Q: What does ML-r2SCAN give for Rb₃MgTiBr₉ (space group P6₃)?
A: The electronic dielectric permittivity εel (r2SCAN meta-GGA) is 3.37.

Task: estimate the ML-HSE06 result for potassium tetrafluoroaluminate (space group P2₁/m).
Answer: optical dielectric constant 1.87

Task: estimate the ML-HSE06 result for Sr₂MgAsP (space group Cmc2₁).
Answer: optical dielectric constant 7.04

Q: What does ML-r2SCAN give for Rb₂PbO₂ (space group P1̄)?
A: The electronic dielectric permittivity εel (r2SCAN meta-GGA) is 3.52.